Surrogate-model predictions for possibly hypothetical materials (not simulated directly).

formula; theory; remark; effective work function [eV]
largely disordered BeTi on an a-ZrO₂ substrate; ML-r2SCAN; "a learned potential made the glass; this method failed a lab check"; 3.67
crystalline Cr₃Pt on an a-Al₂O₃ substrate, interfacial oxygen 7 nm⁻²; ML-r2SCAN; "a learned potential made the glass; this method failed a lab check"; 5.51
TcV on amorphous ZrO2; ML-r2SCAN; "a learned potential made the glass; this method failed a lab check"; 4.07
Ta3Be on amorphous SiO2; ML-r2SCAN; "a learned potential made the glass; this method failed a lab check"; 4.04
AuSb on amorphous HfO2; ML-r2SCAN; "a learned potential made the glass; this method failed a lab check"; 4.57
Mo₃Al on an a-HfO₂ substrate; ML-r2SCAN; "a learned potential made the glass; this method failed a lab check"; 3.76
largely disordered NiTa on an a-HfO₂ substrate; ML-r2SCAN; "a learned potential made the glass; this method failed a lab check"; 3.90
largely disordered BaRu on amorphous Al2O3; ML-r2SCAN; "a learned potential made the glass; this method failed a lab check"; 3.11
crystalline AgPt on an a-ZrO₂ substrate, interfacial oxygen 4.5 nm⁻²; ML-r2SCAN; "a learned potential made the glass; this method failed a lab check"; 5.91
Pd₃Ba on an a-ZrO₂ substrate; ML-r2SCAN; "a learned potential made the glass; this method failed a lab check"; 3.91
RuY on an a-Al₂O₃ substrate, interfacial oxygen 4.5 nm⁻²; ML-r2SCAN; "a learned potential made the glass; this method failed a lab check"; 3.37
Co₃Mo on an a-Al₂O₃ substrate, interfacial oxygen 4.5 nm⁻²; ML-r2SCAN; "a learned potential made the glass; this method failed a lab check"; 5.04
crystalline Mo₃TiC₄ on an a-ZrO₂ substrate, interfacial oxygen 7 nm⁻²; ML-r2SCAN; "a learned potential made the glass; this method failed a lab check"; 4.28
Au₃Re on an a-HfSiO₄ substrate; ML-r2SCAN; "a learned potential made the glass; this method failed a lab check"; 4.87
crystalline CuMo on amorphous ZrO2 with 2 O/nm² between them; ML-r2SCAN; "a learned potential made the glass; this method failed a lab check"; 4.16
Pd3Ni on amorphous Al2O3; ML-r2SCAN; "a learned potential made the glass; this method failed a lab check"; 4.95
Ru₃La on an a-HfSiO₄ substrate; ML-r2SCAN; "a learned potential made the glass; this method failed a lab check"; 3.78
Lu3Y on amorphous ZrO2; ML-r2SCAN; "a learned potential made the glass; this method failed a lab check"; 3.59
crystalline NbRe on an a-HfO₂ substrate; ML-r2SCAN; "a learned potential made the glass; this method failed a lab check"; 3.98
Ga₃Bi on an a-Al₂O₃ substrate; ML-r2SCAN; "a learned potential made the glass; this method failed a lab check"; 4.04
crystalline NbZrN₂ on an a-ZrO₂ substrate; ML-r2SCAN; "a learned potential made the glass; this method failed a lab check"; 3.52
Pt3Sr on amorphous Al2O3 with 2 O/nm² between them; ML-r2SCAN; "a learned potential made the glass; this method failed a lab check"; 4.24
crystalline Ta₃ZrN₄ on an a-Al₂O₃ substrate; ML-r2SCAN; "a learned potential made the glass; this method failed a lab check"; 4.69
crystalline Hf₃Pd on an a-HfO₂ substrate; ML-r2SCAN; "a learned potential made the glass; this method failed a lab check"; 3.54
largely disordered Y₃Mg on an a-HfSiO₄ substrate, interfacial oxygen 7 nm⁻²; ML-r2SCAN; "a learned potential made the glass; this method failed a lab check"; 3.59
Mo3Ta on amorphous SiO2; ML-r2SCAN; "a learned potential made the glass; this method failed a lab check"; 3.99
crystalline NbZrC₂ on an a-Al₂O₃ substrate; ML-r2SCAN; "a learned potential made the glass; this method failed a lab check"; 3.92
largely disordered yttrium on an a-ZrO₂ substrate; ML-r2SCAN; "a learned potential made the glass; this method failed a lab check"; 3.52
largely disordered Re₃Ca on an a-ZrO₂ substrate, interfacial oxygen 2 nm⁻²; ML-r2SCAN; "a learned potential made the glass; this method failed a lab check"; 3.60
Co₃Ti on an a-Al₂O₃ substrate; ML-r2SCAN; "a learned potential made the glass; this method failed a lab check"; 4.19
crystalline Mo₃Ir on an a-Al₂O₃ substrate; ML-r2SCAN; "a learned potential made the glass; this method failed a lab check"; 4.44
Al₃La on an a-Al₂O₃ substrate; ML-r2SCAN; "a learned potential made the glass; this method failed a lab check"; 3.48